## CdAl2S4 (Fd-3m), Al and Cd on each other's sites, charge: 0
ML-r²SCAN results
defect formation energy E_form of a closely spaced antisite pair: 0.7 eV

## Sr₂CoTaO₆ (P-1, triclinic), Co–Ta antisite pair, charge: 0
ML-r²SCAN+U results
defect formation energy E_form of a closely spaced antisite pair: 1.2 eV

## Ba2Pt3O8 (C2/m), Ba and Pt on each other's sites, charge: 0
ML-r²SCAN results
defect formation energy E_form of a closely spaced antisite pair: 4.4 eV

## LiAuZn₂ (Fm-3m, cubic), Au–Zn antisite pair, charge: 0
ML-r²SCAN results
defect formation energy E_form of a closely spaced antisite pair: 0.4 eV

## Au₂V₂O₇ (P-1, triclinic), Au–V antisite pair, charge: 0
ML-r²SCAN+U results
defect formation energy E_form of a closely spaced antisite pair: 2.3 eV

## CuMoO₄ (copper(II) molybdate) (P2/c, monoclinic), Mo–Cu antisite pair, charge: 0
ML-r²SCAN+U results
defect formation energy E_form of a closely spaced antisite pair: 3.0 eV

## TiAg2 (I4/mmm), Ag and Ti on each other's sites, charge: 0
ML-r²SCAN results
defect formation energy E_form of a closely spaced antisite pair: 1.3 eV

## Sn₂GeRuS₄ (Cc, monoclinic), Sn–Ru antisite pair, charge: 0
ML-r²SCAN results
defect formation energy E_form of a closely spaced antisite pair: 3.0 eV

## MgAl4As4S (R3m), Al and Mg on each other's sites, charge: 0
ML-r²SCAN results
defect formation energy E_form of a closely spaced antisite pair: 0.5 eV

## Ti₃Pt (Pm-3n, cubic), Pt–Ti antisite pair, charge: 0
ML-r²SCAN results
defect formation energy E_form of a closely spaced antisite pair: 1.4 eV

## Ho₃Ag₂Ga₉ (Immm, orthorhombic), Ga–Ag antisite pair, charge: 0
ML-r²SCAN results
defect formation energy E_form of a closely spaced antisite pair: 0.1 eV

## SrTiSi3O9 (P-6c2), Si and Sr on each other's sites, charge: 0
ML-r²SCAN results
defect formation energy E_form of a closely spaced antisite pair: 6.8 eV

## Ti3Sn (Pm-3n), Sn and Ti on each other's sites, charge: 0
ML-r²SCAN results
defect formation energy E_form of a closely spaced antisite pair: 1.5 eV

## SrZrN₂ (P4/nmm, tetragonal), Sr–Zr antisite pair, charge: 0
ML-r²SCAN results
defect formation energy E_form of a closely spaced antisite pair: 2.6 eV

## Pd₄InBi (C2/m, monoclinic), Bi–Pd antisite pair, charge: 0
ML-r²SCAN results
defect formation energy E_form of a closely spaced antisite pair: 1.3 eV

## Ta₄HgC₃ (P6₃/mmc, hexagonal), Hg–Ta antisite pair, charge: 0
ML-r²SCAN results
defect formation energy E_form of a closely spaced antisite pair: 4.9 eV

## Ba₅Ce₂Sb₂O₁₄ (R-3m, rhombohedral), Ba–Sb antisite pair, charge: 0
ML-r²SCAN results
defect formation energy E_form of a closely spaced antisite pair: 5.3 eV

## Sr9Zn3Sb2As4O27 (Cmcm), As and Zn on each other's sites, charge: 0
ML-r²SCAN results
defect formation energy E_form of a closely spaced antisite pair: 2.0 eV

## ZrOsP (P-62m), Os and Zr on each other's sites, charge: 0
ML-r²SCAN results
defect formation energy E_form of a closely spaced antisite pair: 3.2 eV

## AgIn₂Te₄ (P4₁2₁2, tetragonal), Ag–In antisite pair, charge: 0
ML-r²SCAN+rVV10 results
defect formation energy E_form of a closely spaced antisite pair: 0.3 eV

## Ti₅Ga₄ (P6₃/mcm, hexagonal), Ga–Ti antisite pair, charge: 0
ML-r²SCAN results
defect formation energy E_form of a closely spaced antisite pair: 1.5 eV

## Ta₆Ti₅V₄O₃₅ (Pca2₁, orthorhombic), O–Ti antisite pair, charge: 0
ML-r²SCAN+U results
defect formation energy E_form of a closely spaced antisite pair: 7.3 eV

## BeAmO₃ (R-3, rhombohedral), Be–Am antisite pair, charge: 0
ML-r²SCAN results
defect formation energy E_form of a closely spaced antisite pair: 3.2 eV

## GaZn₁₂ (I4/mmm, tetragonal), Ga–Zn antisite pair, charge: 0
ML-r²SCAN results
defect formation energy E_form of a closely spaced antisite pair: 0.0 eV